Output of a DFT surrogate for possibly hypothetical materials (not calculations).

Formula & Symmetry & Method & Re(ε) at 633 nm \\
\hline
Pa$_{5}$GeTe$_{4}$ & #87 & ML-r2SCAN & 2.8 \\
BaMg$_{8}$Ag$_{2}$Sn$_{4}$Au$_{4}$ & #139 & ML-r2SCAN & -6.4 \\
Pd4CuAg4 & I4/mmm & ML-r2SCAN & -7.0 \\
Cu4AsBi10 & R3m & ML-r2SCAN & -17.5 \\